Estimated by a model fitted to DFT

Calculations on C2/m Gd3BiO3(100) on I4/mmm Sr2ZnN2(001) with estimated r2SCAN+rVV10 yield an ideal work of separation of 1 J/m^2.

With estimated r2SCAN+rVV10, we obtain for a film of P63/mmc Mg(10-10) on Fm-3m Cs2GeF6(111) (remark: this method failed a lab check: work of separation) an ideal work of separation of 0.27 J/m^2.

With estimated r2SCAN+rVV10, we obtain for a film of Im-3m V(110) on Cmcm YGe(111) an ideal work of separation of 3.02 J/m^2.

With estimated r2SCAN+rVV10, we obtain for a film of P63/mmc AuSn(0001) on P4/mbm Hf3Si2(110) an ideal work of separation of 3.62 J/m^2.

With estimated r2SCAN+rVV10, we obtain for Cmcm NiB(010) on Fddd TiSi2(111) an ideal work of separation of 2.25 J/m^2.

With estimated r2SCAN+rVV10, we obtain for a film of I4/mmm CaO2(001) on Pnnm FeSe2(010) an ideal work of separation of 0.33 J/m^2.

With estimated r2SCAN+rVV10, we obtain for a film of P6/mmm YB2(10-10) on Pm-3n V3Ge(111) an ideal work of separation of 5.97 J/m^2.

With estimated r2SCAN+rVV10, we obtain for a film of P63/mmc Zr(0001) on P6/mmm TaB2(10-11) an ideal work of separation of 4.33 J/m^2.

With estimated r2SCAN+rVV10, we obtain for a film of I4/mmm TiAl3(001) on I-4 ZnIn2Se4(100) (remark: this method failed a lab check: work of separation) an ideal work of separation of 1.42 J/m^2.

With estimated r2SCAN+rVV10, we obtain for P63/mmc Ru(10-10) on R-3m KErTe2(0001) (remark: this method failed a lab check: work of separation) an ideal work of separation of 0.54 J/m^2.

With estimated r2SCAN+rVV10, we obtain for C2/m Nb2Se(001) on Fm-3m Cu(100) an ideal work of separation of 1.64 J/m^2.

Calculations on a film of P-31c Ti6O(10-10) on Pm-3m ErMg(100) with estimated r2SCAN+rVV10 yield an ideal work of separation of 2.78 J/m^2.

With estimated r2SCAN+rVV10, we obtain for a film of P63mc GaN(11-20) on I4/mmm BaO2(001) an ideal work of separation of 1.37 J/m^2.

Calculations on Pm-3m ZrRu(111) on Cmcm LaRh(001) with estimated r2SCAN+rVV10 yield an ideal work of separation of 3.14 J/m^2.

With estimated r2SCAN+rVV10, we obtain for a film of P21/m TaSe3(001) on I-43d Cu15Si4(110) an ideal work of separation of 1.42 J/m^2.

Calculations on CoAl(110)/YTaO4(010) with estimated r2SCAN+rVV10 (remark: this method failed a lab check: a work of adhesion's change between two substrates) yield an ideal work of separation of 0.83 J/m^2.

With estimated r2SCAN+rVV10, we obtain for a film of Im-3m W(100) on P-3m1 MgBr2(0001) (remark: this method failed a lab check: work of separation) an ideal work of separation of 0.61 J/m^2.

With estimated r2SCAN+rVV10, we obtain for a film of C2/c BiO2(111) on Fd-3m Si(111) an ideal work of separation of 4.94 J/m^2.

With estimated r2SCAN+rVV10, we obtain for a film of P-31c Ti3O(0001) on Pm-3m LuMg(100) an ideal work of separation of 3.19 J/m^2.

Calculations on P63/mmc Ta2AlC(0001) on I4/mcm Ir3Si(001) with estimated r2SCAN+rVV10 yield an ideal work of separation of 6.99 J/m^2.

With estimated r2SCAN+rVV10, we obtain for a film of P21/m ZrTe3(001) on P63/mmc Co(10-10) an ideal work of separation of 1.52 J/m^2.

Calculations on Pm-3m TbHg(100) on Pm-3m YbIn(100) with estimated r2SCAN+rVV10 yield an ideal work of separation of 2.84 J/m^2.

Calculations on a film of P-4m2 InGaP2(100) [zincblende (110)] on Pbam Bi2Al4O9(010) with estimated r2SCAN+rVV10 yield an ideal work of separation of 0.5 J/m^2.

Calculations on Fdd2 Sr3P4(010) on C2/c GdNbO4(010) with estimated r2SCAN+rVV10 yield an ideal work of separation of 0.9 J/m^2.